| Crystal | Space group | System | Method | Remark | Result |
|---|---|---|---|---|---|
| Sc2Zn8In2Ir5Au2 | P-42m | - | ML-r2SCAN | - | interband ε2 (1.25 eV) 26.5 |
| Ag2Au6Ge | Cmmm | - | ML-r2SCAN | - | cohesive energy 3.32 eV/atom |
| GdZn | P4/mmm | - | ML-r2SCAN | - | hydrostatic bulk modulus 60 GPa |
| Sr3Al2P4 | C2/c | O at the P position (O_P), at the allowed chemical potentials that minimize its formation energy | ML-r2SCAN with HSE06 band edges | further charges may be stable | formation energy with Fermi level at valence band top (charge +1) 0.07 eV |